Machine-learning estimates, not calculations

| Compound | Functional | Work of separation per unit area [J/m²] |
|---|---|---|
| Pm-3m CsCl(100) on Fm-3m CsF(100) | ML-predicted r²SCAN+rVV10 | 0.28 |